ML-r2SCAN+rVV10 predicts that cubic iron(100)/cubic lead telluride (100) (remark: this method failed a lab check) has a work of separation of 1.59 J/m2.